Surrogate-model predictions

{"formula": "tetragonal BaSe3(001) covered by cubic C(110)", "xc": "ML-r2SCAN+rVV10", "work of separation [J/m²]": 1.13}
{"formula": "3C-Ag(111) covered by cementite-type Cr3C(010)", "xc": "ML-r2SCAN+rVV10", "work of separation [J/m²]": 3.38}
{"formula": "cubic Mo3Si(100) covered by cubic Ir(100)", "xc": "ML-r2SCAN+rVV10", "work of separation [J/m²]": 5.45}
{"formula": "P4/mmm FePd(001) on P21/m HfSe3(001)", "xc": "ML-r2SCAN+rVV10", "remark": "this method failed a lab check: work of separation", "work of separation [J/m²]": 1.89}
{"formula": "B1 LiF(100) covered by sulvanite-type Cu3VSe4(100)", "xc": "ML-r2SCAN+rVV10", "work of separation [J/m²]": 0.42}
{"formula": "Be(0001) coating on SnO(001)", "xc": "ML-r2SCAN+rVV10", "remark": "this method failed a lab check: a work of adhesion's change between two substrates", "work of separation [J/m²]": 0.53}
{"formula": "orthorhombic SnS(100) covered by hexagonal BeO(10-10)", "xc": "ML-r2SCAN+rVV10", "work of separation [J/m²]": 0.5}
{"formula": "polar orthorhombic ZrO2(100) covered by tetragonal TiGa3(001)", "xc": "ML-r2SCAN+rVV10", "remark": "this method failed a lab check: work of separation", "work of separation [J/m²]": 2.18}
{"formula": "Ba(110) coating on Hf-ended SrHfO3(101)", "xc": "ML-r2SCAN+rVV10", "remark": "this method failed a lab check: a work of adhesion's change between two substrates", "work of separation [J/m²]": 1.42}
{"formula": "cubic ZrMo2(110) covered by cubic YIr2(100)", "xc": "ML-r2SCAN+rVV10", "work of separation [J/m²]": 4.45}
{"formula": "tetragonal Ba2SnO4(001) covered by cubic GaSb(110)", "xc": "ML-r2SCAN+rVV10", "work of separation [J/m²]": 0.34}
{"formula": "Pt(111) coating on NbN(110)", "xc": "ML-r2SCAN+rVV10", "remark": "this method has passed no lab check, and failed one on pairs that react", "work of separation [J/m²]": 4.32}